Cr in hcp Co at 550 K by ML-r2SCAN => grain boundary segregation free energy -0.18 eV
Mn in Ti at 600 K by ML-r2SCAN => grain boundary segregation free energy -0.17 eV
W with Cd in solid solution (600 K) by ML-r2SCAN => grain boundary segregation free energy -1.45 eV
Mo in Al at 450 K by ML-r2SCAN => grain boundary segregation free energy -0.36 eV
Ti with Mn in solid solution (800 K) by ML-r2SCAN => grain boundary segregation free energy -0.17 eV
La in Co at 750 K by ML-r2SCAN => grain boundary segregation free energy -1.97 eV
Ir with Tl in solid solution (750 K) by ML-r2SCAN => grain boundary segregation free energy -1.12 eV
Rh with Ga in solid solution (800 K) by ML-r2SCAN => grain boundary segregation free energy -0.32 eV